Values estimated by a neural network for materials that may not exist

crystal, symmetry, case, theory, IP [eV]
Ac2FeGaO6, P21/c, (111) surface, ML-r²SCAN+U, 5.72
Ba2BeS3(210) slab, "Pnma, No. 62", -, ML-r2SCAN meta-GGA, 4.50
Na2SrSiO4(100) slab, "I-4, No. 82", -, ML-r2SCAN meta-GGA, 5.17
InGa2N3(310) slab, "Cmc2_1, No. 36", -, ML-r2SCAN meta-GGA, 5.63
La2CuO4(010) slab, "P2_1/c, No. 14", -, ML-r2SCAN meta-GGA, 4.20
Al4SiC4, P63cm, (10-10) surface, ML-r2SCAN meta-GGA, 4.28
Sb2As2Se3O3(100) slab, "C2/m, No. 12", -, ML-r²SCAN+D4, 5.39
K5EuTaP4(041) slab, "Cc, No. 9", -, ML-r2SCAN meta-GGA, 1.49